Surrogate-model predictions (not calculations).

Ag1 In1 Ti6(0001) surface [P-6m2] was studied in ML-r2SCAN meta-GGA, where its E<sub>surf</sub> equals 1.75 J m⁻². A Sn-on-Hg substitution in Cd2 Hg1 Te3 [Cmc2<sub>1</sub>] was studied in ML-r²SCAN+rVV10 with HSE06 band edges (remark: further charges may be stable), where its ε(0/−) − E<sub>v</sub> equals 1.29 eV. N2 O7 W1 [P2<sub>1</sub>] was studied in ML-r²SCAN+rVV10, where its shear modulus μ equals 11.7 GPa. Within ML-r2SCAN meta-GGA, Ti as a dilute alloying solute in In [I4/mmm] is found to have a solution enthalpy referenced to the pure solute element of 0.28 eV. As3 Ge2 La2 Ni8 [P312] was studied in ML-r2SCAN meta-GGA, where its predicted electronic band gap equals 0.00 eV. Within ML-r²SCAN+rVV10 with HSE06 band edges, a Mo-on-vanadium substitution in Cu3 Te4 V1 [P-43m] (in the growth that favours it most) (remark: further charges may be stable) is found to have a defect formation energy E^f for a mid-gap Fermi level of 0.27 eV. Within ML-r²SCAN+rVV10, Mn1 Sc4 Se7 [Cm] is found to have a shear modulus μ of 35.1 GPa. ordered BaZr<sub>0.5</sub>Hf<sub>0.5</sub> [Cmcm] was studied in ML-r2SCAN meta-GGA, where its predicted electronic band gap equals 0.00 eV.